* SiAs2 (#12), at 300 kelvin: ML-r2SCAN CV per unit volume 1.54 MJ/(m³ K)
* Sc2VGa5Pd6Ru (#65): ML-r2SCAN interband part of Im ε(ω) at a photon energy of 5 eV 8.37
* La2Mg3Mn3Ga (P63/mmc): ML-r2SCAN maximum local moment m_max 4.1 μ_B
* Sr3Ca4ZnGe4 (#31): ML-r2SCAN density of electronic states at εF 0.0380 per eV per atom
* non-crystalline Ge-Te-Se (31 at.% Te and 18 at.% Se, balance Ge): ML-r²SCAN+rVV10 (remark: a learned potential made the glass) mean coordination number 3.0
* NaBiS2 (#166): ML-r²SCAN shifted to the HSE06 gap predicted absorption onset relative to the band gap 0.500 eV
* KBr (#225): ML-r²SCAN + SOC k-linear spin-splitting coefficient of the valence band 0.0000 eV Å
* Ba2B4Se13 (#14), N at the Se position, optimal growth conditions for forming the defect: ML-r²SCAN with HSE06 band edges (remark: further charges may be stable) defect formation energy ΔHD,q (q = +1, EF = EV) 2.68 eV
* MnTaO4 (#65): ML-r²SCAN+U maximum spin moment within an atomic sphere 3.40 μ_B
* Ca2MnRh4B4 (#69): ML-r2SCAN interband part of Im ε(ω) at a photon energy of 0.5 eV 24.3
* ordered Mg0.5Zn0.5Ge7 (#65): ML-r2SCAN ρ0λ along the best axis 44.9 ×10⁻¹⁶ Ω m²
* LaYAl2 (#225): ML-r2SCAN localized surface plasmon resonance quality factor −ε1/ε2 at 633 nm 0.11
* VNi4Al3 (#123): ML-r2SCAN volume 11.8 Å3/atom
* NiMnSb(100) on a Rh(111) substrate: ML-r²SCAN+rVV10 Φ(NiMnSb) − Φ(Rh) -1.32 eV
* Rb2UB2O7 (#15): ML-r²SCAN + SOC spin splitting ΔEVB 0.00 meV
* VOs3B8 (#182): ML-r2SCAN phonon free energy at 50 K 90.5 meV per atom
* Zr3Ta12Ni15IrRh8 (#71): ML-r2SCAN ε1 at 633 nm 4.4
* Hf2V5Ni3 (#51): ML-r2SCAN elastic constant C13 113 GPa
* Al10Te5Se6S4 (Imm2): ML-r²SCAN+rVV10 largest phonon band gap 62 cm^-1
* Ba3Te2O9 (#167): ML-r²SCAN + SOC k-linear spin-splitting coefficient of the valence band 0.0000 eV Å
* YHf3B4C4 (#107): ML-r²SCAN+rVV10 cohesive energy per atom 7.53 eV/atom
* Sr6ScAl(YO3)6 (#148): ML-r2SCAN phonon free energy at 200 K 42.8 meV per atom
* Ho5IrIn4 (#123): ML-r2SCAN ρ0λ along the best axis 16.4 ×10⁻¹⁶ Ω m²
* BaAu2SiO4 (#23): ML-r²SCAN+rVV10 and r²SCAN integrated IR intensity (strongest peak) 1511 km/mol
* HgAs2O2F8 (#2): ML-r²SCAN + SOC k-linear spin-splitting coefficient of the valence band 0.0000 eV Å
* Sn13H9CoNO5 (#15): ML-r²SCAN+rVV10 volume dependence of the magnetic moment, ∂ln m/∂ln V 0.58
* Ti2Co3Ge2 (#160): ML-r2SCAN interband part of Im ε(ω) at a photon energy of 5 eV 10.7
* KCu3F7 (#15): ML-r2SCAN elastic constant C44 24.8 GPa
* Fr2Na2Te2Se6 (#12): ML-r²SCAN+rVV10 volume 34.0 Å3/atom
* KPO3 (C2), at 300 K: ML-r2SCAN tunnelling contribution as a percentage of thermal conductivity 32.2
* Cs2NaSbBr6 (#225): ML-r²SCAN+rVV10 shifted to the HSE06 gap predicted absorption onset relative to the band gap 0.316 eV
* BaScAuS (#128): ML-r2SCAN localized surface plasmon resonance quality factor −ε1/ε2 at 633 nm 0.17